Surrogate-model predictions

Compound; Theory; Remark; Result
K2MgH4(001) on BST50(100) [perovskite (110)]; ML-predicted r2SCAN+rVV10; -; separation work 0.43 J/m2
VRh3(100) on gallium antimonide (100); ML-predicted r2SCAN+rVV10; this method failed a lab check: work of separation; separation work 3.06 J/m2
GST(0001) on Hf2N2S(0001); ML-predicted r2SCAN+rVV10; -; separation work 0.33 J/m2
titanium digermanide (111) on barium stannate (110); ML-predicted r2SCAN+rVV10; this method failed a lab check: work of separation; separation work 1.42 J/m2
P63/mmc NiSb(10-10) on R-3m NaLuS2(10-14); ML-predicted r2SCAN+rVV10; this method failed a lab check: work of separation; separation work 0.42 J/m2
Pnna BiNbO4(010) on R-3m Ba3As2O8(0001); ML-predicted r2SCAN+rVV10; -; separation work 0.74 J/m2
Y2BiO2(101) on ZrRh3(100); ML-predicted r2SCAN+rVV10; -; separation work 2.07 J/m2
PrPt2(110) on monoclinic alumina(100); ML-predicted r2SCAN+rVV10; this method failed a lab check: work of separation; separation work 0.85 J/m2
lithium(110) on Ta5B6(010); ML-predicted r2SCAN+rVV10; -; separation work 2.7 J/m2
Fm-3m Al(100) on Fm-3m PaN(100); ML-predicted r2SCAN+rVV10; -; separation work 1.96 J/m2
I4/mcm W2B(101) on P63mc CdSe(10-10); ML-predicted r2SCAN+rVV10; this method failed a lab check: work of separation; separation work 1.79 J/m2
rhodium(001) on top of FeB-type titanium monoboride (101); ML-predicted r2SCAN+rVV10; this method has passed no lab check, and failed one on pairs that react; ideal work of separation (W_sep) 5.33 J/m2
P4/mmm CuAu(110) on P21/m Ir4Si5(001); ML-predicted r2SCAN+rVV10; -; separation work 2.76 J/m2
niobium(110) on BaHfN2(001); ML-predicted r2SCAN+rVV10; this method failed a lab check: work of separation; separation work 1.26 J/m2
tin(110) on magnesium silicon arsenide (100); ML-predicted r2SCAN+rVV10; this method failed a lab check: work of separation; separation work 0.99 J/m2
Pnnm Ti2Se(100) on Cmcm NiB(010); ML-predicted r2SCAN+rVV10; -; separation work 2.91 J/m2
ZrRh3(110) on chromium tetraboride (100); ML-predicted r2SCAN+rVV10; -; separation work 5.3 J/m2
rhenium(0001) on top of cubic perovskite-type potassium tantalate (110); ML-predicted r2SCAN+rVV10; this method failed a lab check: a work of adhesion's change between two substrates; ideal work of separation (W_sep) 0.93 J/m2
scandium trialuminide (111) on barium zirconate (100); ML-predicted r2SCAN+rVV10; this method failed a lab check: work of separation; separation work 1.22 J/m2
ZrW2(100) on barium tungstate (001); ML-predicted r2SCAN+rVV10; this method failed a lab check: work of separation; separation work 1.82 J/m2
nickel germanide (101) on magnesium scandium sulfide (110); ML-predicted r2SCAN+rVV10; this method failed a lab check: work of separation; separation work 1.15 J/m2
Sr2Nb5O9(001) on cadmium bromide (0001) [4H polytype]; ML-predicted r2SCAN+rVV10; this method failed a lab check: work of separation; separation work 0.81 J/m2
Pm-3m TaIr3(111) on R-3m GaGeTe(0001); ML-predicted r2SCAN+rVV10; this method failed a lab check: work of separation; separation work 1.11 J/m2
YPt3(100) on bismuth oxyselenide (103); ML-predicted r2SCAN+rVV10; this method failed a lab check: work of separation; separation work 2 J/m2